{"formula": "Si-Hf-O-N glass (cation ratio Si:Hf = 54:46, N/(N+O) = 0.52)", "xc": "ML-r²SCAN", "remark": "a learned potential made the glass", "static k value": 13}
{"formula": "amorphous Si54B26Al20 oxide", "xc": "ML-r²SCAN", "remark": "a learned potential made the glass", "static k value": 4.2}
{"formula": "amorphous Si81Cu19 oxynitride with 71% N", "xc": "ML-r²SCAN", "remark": "a learned potential made the glass", "static k value": 8}
{"formula": "Ti0.46Zr0.31Ta0.23Ox glass", "xc": "ML-r²SCAN", "remark": "a learned potential made the glass", "static k value": 25}
{"formula": "amorphous Hf75Y25 oxynitride with 46% N", "xc": "ML-r²SCAN", "remark": "a learned potential made the glass", "static k value": 23}
{"formula": "Nb0.54La0.27Ba0.19Ox glass", "xc": "ML-r²SCAN", "remark": "a learned potential made the glass", "static k value": 19}
{"formula": "Si-Ca-Al-O-N glass (cation ratio Si:Ca:Al = 39:36:25, N/(N+O) = 0.33)", "xc": "ML-r²SCAN", "remark": "a learned potential made the glass", "static k value": 10}
{"formula": "amorphous Si56Zr25Ca19 oxide", "xc": "ML-r²SCAN", "remark": "a learned potential made the glass", "static k value": 9}